Estimates, from a fitted model

For each compound: ML-estimated band gap [electron volts]; ML-estimated energy of formation [eV/at.]; ML-estimated Debye temperature [K]; ML-estimated atomic volume Ω [Å^3]
Yb1.85Hg0.15Se3: 1.28 -1.80 200 25.3
Na3Ga2Sb3: 0.58 -0.36 190 27.7
B3Cu0.24Al0.76N0.83: 2.14 -0.49 980 8.34
Rb2S3I4O20: 4.03 -1.05 240 15.56
RbEuBr3: 2.96 -2.26 140 38.2
CuTeS4: 1.47 -0.10 220 23.1
Ag2Hg(SiSe3)2: 1.83 -0.39 180 24.2
Pb3Mn2(BrO4)4: 2.51 -0.77 220 15.82
Gd4Si3Se12: 2.04 -1.38 220 25.2
SrPrAgS3: 2.51 -1.84 260 23.9
Te0.99Al0.01: 0.36 -0.03 150 34.1
Ni2OsCrO6: 1.07 -1.51 510 9.84
CuIn0.83B0.17Se2 (I-42d, No. 122): 1.22 -0.46 230 22.9
Cs4BiAs0.9P2.1Se7: 1.55 -0.81 120 34.7
NiIn0.87Ga1.13O4 (Fd-3m, No. 227): 3.03 -1.89 470 11.07
TmAg0.7Li0.3Te2: 1.17 -1.10 170 28.3